Machine-learning estimates for known or invented materials (not calculations)

Mn3Pt on amorphous ZrO2 was studied in ML-DFT (r2SCAN) (remark: a learned potential made the glass; this method failed a lab check), where its effective work function (EWF) equals 4.4 eV.